Surrogate-model predictions for real and hypothetical materials (not calculations).

formula & symmetry & system & method & remark & result \\
\hline
Cd2SnGeP4 & I-4 & C on P's site, in the growth that favours it most & ML-r²SCAN with HSE06 band edges & further charges may be stable & defect formation enthalpy with the Fermi energy at midgap 2.60 eV \\
(01$\bar{1}$8) NdNaTe$_2$ surface & R$\bar{3}$m & from the bulk band edges & ML-hybrid DFT (HSE06) & 4f levels left out & ionization potential (IP) 5.14 eV \\
La2Pd2Zn & Immm & (101) surface & ML-DFT (r2SCAN) & - & electron work function 2.71 eV \\
amorphous Co64Y36 & - & - & ML-DFT (r2SCAN) & a learned potential made the glass & mass density (ρ) 6.45 g/cm3 \\
melt-quenched amorphous (Ta$_2$O$_5$)$_{0.393}$(GeO$_2$)$_{0.519}$(Sc$_2$O$_3$)$_{0.089}$ & - & - & ML-hybrid DFT (HSE06) & a learned potential made the glass & estimated electronic gap counting tail states 4.81 eV \\
C2H7N7O & P21/c & - & ML-hybrid DFT (HSE06) & - & electronic part of the relative permittivity (ε$_{el}$) 2.63 \\
HfW$_2$ contact on GaAs(001) & - & - & ML-r²SCAN with HSE06 band edges & this method failed a lab check & n-type Schottky barrier height 0.51 eV \\
Sr6Mg3Zn10Pt7 & P2/m & - & ML-DFT (r2SCAN) & - & ω$_p$ 3.58 eV \\